Machine-learning estimates, not calculations

[surrogate HSE06] sinoite (Si2N2O), H_i defect next to Ga on the O sublattice (remark: shallow levels aren't counted): location of ε(-1/-2) above the valence band edge = 4.76 eV
[ML-predicted HSE06] α-Al2O3, nearest-neighbor pair of an Al vacancy and Fe at an Al site (remark: shallow levels aren't counted): ε(-1/-2) referenced to the valence band edge = 1.89 eV
[estimated HSE06] hexagonal La2O3 (space group P-3m1), interstitial Na next to C on the La sublattice: binding energy in the neutral charge state = 2.66 eV
[ML-predicted HSE06] low quartz (SiO2), Be_Si-N_O complex: binding energy of the pair in charge state -3 = -2.28 eV
[ML-predicted HSE06] Hf0.5Zr0.5O2 in hafnia's polar orthorhombic form, with Hf and Zr in alternate (001) planes, one As atom in place of a host Zr atom paired with the Hf vacancy at nearest-neighbour distance (remark: shallow levels aren't counted): transition level above valence band (0/-3) = 1.71 eV
[ML-estimated HSE06] wurtzite ZnO (space group P63mc), Mg-on-Zn substitution adjacent to the Nb_Zn substitutional defect: binding energy (positive if they attract) (Mg_Zn(0) + Nb_Zn(+2) → Mg_Zn–Nb_Zn(+2)) = 0.03 eV
[estimated HSE06] diamond (C), S occupying one C site and the Zr_C substitutional defect side by side: binding energy (positive if they attract) (S_C(-1) + Zr_C(0) + e⁻ → S_C–Zr_C(-2)) = 1.62 eV
[surrogate HSE06] m-HfO2, nearest-neighbor pair of a Li atom at an interstitial site and a V_O vacancy (remark: shallow levels aren't counted): transition level for +1/0 relative to the VBM = 4.76 eV